Co₂Sn₃Sb₂Te₉ (No. 160) by ML-r²SCAN+rVV10 -> optical reflectivity R at 450 nm 58 %
Ba₆Nb₂P₈N (No. 156) by ML-r²SCAN+rVV10 -> optical reflectivity R at 450 nm 33 %
ZrTiTaNb (F-43m) by ML-r2SCAN -> optical reflectivity R at 450 nm 47 %
Ce₆Pt₃Rh₅ (No. 148) by ML-r2SCAN -> optical reflectivity R at 450 nm 53 %
Rh₃ZrNi₈ (No. 160) by ML-r2SCAN -> optical reflectivity R at 450 nm 62 %
ScMnPdPt (I-4m2) by ML-r2SCAN -> optical reflectivity R at 450 nm 43 %
BaLa₈ (No. 139) by ML-r2SCAN -> optical reflectivity R at 450 nm 71 %
MgGa3Al2 (Cmmm) by ML-r2SCAN -> optical reflectivity R at 450 nm 90 %